Predictions of a model fitted to DFT for materials that may not exist:

[ML-r2SCAN] trigonal La3Nb5Si4Ni2Ir3 in P3m1, trigonal, neutral V_Ni defect, Ni-rich limit: formation enthalpy = 1.86 eV